Approximate values: calculated results with some random noise added.

As for I41/amd ScVO4(101) on P-4m2 AlInAs2(112) [zincblende (110)], the electron barrier from AlInAs₂ into ScVO₄ with approximate r2SCAN+rVV10 with HSE06 band edges comes out at about -0.84 eV.
As for a Σ19(331) grain boundary in Co with O at interstitial site 1, the E_seg per defect with approximate r2SCAN comes out at -1.43 eV.
According to approximate r2SCAN, the association energy for (La_Hf-S_O)••• formed from La_Hf′ + S_O•••• (positive if bound) for the complex formed by La substituting for Hf and S substituting for O in baddeleyite-type HfO₂ (remark: the host may rearrange around La_Hf–S_O(+3); a level of La_Hf–S_O may be missing) equals 1.82 eV.
In the approximate HSE06 description of the complex formed by F substituting for O and Ti substituting for Hf in HfO₂ (Pca2₁, No. 29), the donor level (+/0) above E_v is about 2.84 eV.
Approximate r2SCAN predicts the E_seg per defect for a Σ5(100) twist grain boundary in Co with F at interstitial site 3, substitutional C at the open site and substitutional B at the compressed site to be -1.2 eV.
The entry for the complex formed by N substituting for O and an In vacancy defect in bixbyite In₂O₃ records the approximate HSE06 association energy for neutral defects (positive if bound) as about 3.41 eV.
The short answer is that the approximate r2SCAN peak energy of the highest guest-atom jump for Vac_Rh-mediated Au_Rh diffusion in Rh is 1.3 eV.
For a vertical CdPSe₃/PtSe₂ heterostructure of monolayers, approximate r2SCAN+rVV10 with HSE06 band edges gives the electron barrier from PtSe₂ into CdPSe₃ as 0.07 eV.
The hole barrier from Ba₂BiSbO₆ into MgAl₂C₂ for a rhombohedral Ba₂BiSbO₆(101̄1)/trigonal MgAl₂C₂(0001) heterostructure, according to approximate r2SCAN+rVV10 with HSE06 band edges, is about -1.22 eV.
What does approximate r2SCAN+rVV10 give for the work of separation of tetragonal AgInTe₂(110) covered by orthorhombic LiC(101)? 0.41 J/m².
Applied to the complex formed by F substituting for O and H at an interstitial site in m-HfO₂, approximate HSE06 gives the transition level (0/2−) above E_v as 5.09 eV.
The approximate HSE06 result for the association energy for neutral defects (positive if bound) of the complex formed by a Te vacancy defect and H at an interstitial site in CdTe is about 1.57 eV.
